# A fitted model's guesses for materials that may not exist

crystal  space group  theory  magnetic moment [μB/atom]
LaBi3O6  Pa-3  ML-DFT (r2SCAN)  0.000